Surrogate-model predictions

1. cubic SrTl(100) on cubic PdGa(110): estimated r²SCAN+rVV10 work of separation W_sep 2.16 J m-2
2. MgB-terminated MgB₂(101̄4)/Sc(0001) interface: estimated r²SCAN+rVV10 (remark: this method has passed no lab check, and failed one on pairs that react) work of separation W_sep 3.19 J m-2
3. Pm-3m Sr3SnO(110) on P63/mcm Nb5N6(10-10): estimated r²SCAN+rVV10 work of separation W_sep 1.77 J m-2
4. Pm-3m RuAl(100) on Fm-3m Cu(110): estimated r²SCAN+rVV10 work of separation W_sep 4.07 J m-2
5. orthorhombic PtGe₂(101) on rhombohedral CuInO₂(011̄2): estimated r²SCAN+rVV10 (remark: this method failed a lab check: work of separation) work of separation W_sep 1.29 J m-2
6. tetragonal FePd(101) on tetragonal YSi₂(101): estimated r²SCAN+rVV10 work of separation W_sep 2.91 J m-2
7. cubic RbAu(110) on orthorhombic BaPdS₂(110): estimated r²SCAN+rVV10 work of separation W_sep 0.62 J m-2
8. Pbcn W2C(101) on P63/mmc Zr3Al3C5(0001): estimated r²SCAN+rVV10 work of separation W_sep 3.51 J m-2
9. cubic Pt(111) on cubic PtAl(110): estimated r²SCAN+rVV10 work of separation W_sep 3.9 J m-2
10. cubic NdZn(100) on cubic HfW₂(110): estimated r²SCAN+rVV10 work of separation W_sep 3.61 J m-2
11. cubic C(100) on hexagonal InN(101̄0): estimated r²SCAN+rVV10 work of separation W_sep 2.89 J m-2
12. Cmcm Sr3Sn2O7(100) on I-42d AgGaS2(101): estimated r²SCAN+rVV10 work of separation W_sep 0.86 J m-2
13. cubic ThN(100) on tetragonal SrWO₄(101): estimated r²SCAN+rVV10 (remark: this method failed a lab check: work of separation) work of separation W_sep 1.02 J m-2
14. tetragonal RuO₂(110) on tetragonal BaS₃(001): estimated r²SCAN+rVV10 (remark: this method failed a lab check: work of separation) work of separation W_sep 1.28 J m-2
15. monoclinic MoO₂(010) on cubic TaC(100): estimated r²SCAN+rVV10 work of separation W_sep 1.33 J m-2
16. cubic K₂Se(110) on rhombohedral Sr₃V₂O₈(011̄2): estimated r²SCAN+rVV10 work of separation W_sep 0.93 J m-2
17. tetragonal Sn(110) on orthorhombic BaCu₂S₂(001): estimated r²SCAN+rVV10 (remark: this method failed a lab check: work of separation) work of separation W_sep 1.22 J m-2
18. Fm-3m Al(100) on Fd-3m CoCr2O4(100): estimated r²SCAN+rVV10 (remark: this method failed a lab check: work of separation) work of separation W_sep 2.61 J m-2
19. cubic GaAs(100) on tetragonal ZnAl₂Se₄(001): estimated r²SCAN+rVV10 work of separation W_sep 1.84 J m-2
20. tetragonal MnPt(101) on orthorhombic KO(111): estimated r²SCAN+rVV10 (remark: this method failed a lab check: work of separation) work of separation W_sep 0.54 J m-2
21. cubic MgSe(100) on tetragonal NbBO₄(110): estimated r²SCAN+rVV10 work of separation W_sep 0.45 J m-2
22. cubic LaS(100) on tetragonal AgInS₂(110): estimated r²SCAN+rVV10 (remark: this method failed a lab check: work of separation) work of separation W_sep 1.38 J m-2
23. hexagonal Ho(0001) on rhombohedral Ba₃Nb₂O₈(0001): estimated r²SCAN+rVV10 (remark: this method failed a lab check: work of separation) work of separation W_sep 1.2 J m-2
24. cubic AlAs(100) on tetragonal AlInAs₂(001) [zincblende (100)]: estimated r²SCAN+rVV10 work of separation W_sep 1.56 J m-2